Estimates, from a fitted model

compound | ML-estimated thermal conductivity κ [W/m·K]
ZnMnSO6 | 2.82
Mn2TeO5 | 4.38
SbTe | 1.05
K3Ce4In3Mo6O30 | 1.90
Ho1.97Ni0.03O3 | 7.5
K4Zr2ZnSe7 | 0.76
CaH4O6W | 1.68
TmPtSn | 18.5
Tl0.92K0.08InTe2 | 0.431
Cs5Ag4Br9 | 0.294
CsFeSe2 | 1.90
orthorhombic BeAl1.98P0.02O4 (No. 62) | 27.9
Be0.06Zn0.94Se | 6.9
Si3N3.68O0.32 | 32.7
Tb3Ni3As4 | 8.4
MoDy2 | 8.0
HoAgTe2 | 0.92
KTeP2N8 | 2.34
BaErNaSe3 | 1.44
Sr2Cd0.33Fe0.67TeO6 | 2.36
CuO0.9S0.1 | 2.02
CaMg2P2 | 6.7
Ga5Bi3O12 | 3.95
nitrogen trifluoride | 2.02
AgCo0.31Pb1.69S4 | 0.53
GdNiAs | 9.3
Ag0.6Cu0.4FeS2 | 5.2
Cs2RuF6 | 1.00
Zn0.9Mn0.1Te | 3.98
aluminum monotelluride | 7.9
CsRb5Te3 | 0.94
TbOSbSe2 | 1.54